Calculated results with some random noise added

| Formula | Space group | System | Theory | Binding energy (positive if they attract) (In_Hf(-1) + Mg_Hf(-2) → In_Hf–Mg_Hf(-3)) [eV] |
|---|---|---|---|---|
| monoclinic HfO2 | P21/c | In on Hf's site next to Mg on Hf's site | approximate HSE | -0.29 |